# Approximate values from a learned model for real and hypothetical materials (not first-principles results)

- Ca<sub>9</sub>Si<sub>3</sub>W<sub>2</sub>N<sub>5</sub> (space group P-3m1): ML-DFT-r2SCAN elastic modulus c<sub>12</sub> 45 GPa